formula, symmetry, system, theory, remark, result
interface of KTaO3 with SrSnO3 (substrate: KNbO3(001)), -, -, an ML model of a dielectric-dependent hybrid + SOC, this method failed a lab check, hole barrier from the first layer into the second 0.46 eV
Ta2Nb2In, C2/m, -, ML-r2SCAN, -, plasma frequency 3.53 eV
La2Pd4ZnSb3, P-4m2, -, ML-r2SCAN, -, plasma frequency 3.71 eV
TcSiO4, I4_1/amd, Ni-on-Tc substitution, ML-r²SCAN with HSE06 band edges, further charges may be stable, transition level above valence band (+1/0) 0.45 eV